| crystal | method | remark | valence band offset of the first layer with respect to the second layer [eV] |
|---|---|---|---|
| In0.375Al0.625N/Cd0.125Zn0.875O heterojunction on In0.125Al0.875N(10−10) | ML-HSE06 + SOC | this method failed a lab check | -0.14 |
| In0.25Ga0.75As0.5625P0.4375/GaAs heterojunction on GaAs(001) | ML-HSE06 + SOC | this method failed a lab check | -0.15 |
| Hg0.3125Zn0.3125Cd0.375S0.1875Se0.8125/InAs0.125P0.875 on AlAs(001) | ML-HSE06 + SOC | this method failed a lab check | -0.26 |
| Al0.5625Ga0.4375As0.625Sb0.375/In0.0625Al0.9375As0.875Sb0.125 heterojunction on Al0.5625Ga0.4375As0.25Sb0.75(001) | ML-HSE06 + SOC | this method failed a lab check | 0.32 |